Machine-learning estimates for real and hypothetical materials (not calculations).

gold containing dissolved copper at 900 kelvin; ML-r²SCAN; free energy of solute segregation to grain boundaries -0.16 eV
Mo(110)/scheelite-type CaWO4(112) interface; ML-r2SCAN+rVV10 (remark: this method failed a lab check); ideal work of separation (W_sep) 1.25 J m⁻²